Surrogate-model predictions

{"compound": "β-Ga2O3", "system": "interstitial Co beside Ti in place of one Ga atom", "method": "ML-HSE06", "remark": "shallow levels aren't counted", "energy of the +2/+1 transition above the valence band top [eV]": 3.06}
{"compound": "HfO2", "space_group": "Pca21", "system": "nearest-neighbor pair of an extra, interstitial Cr atom and Lu at a Hf site", "method": "ML-estimated HSE06", "remark": "shallow levels aren't counted", "energy of the -1/-2 transition above the valence band top [eV]": 5.12}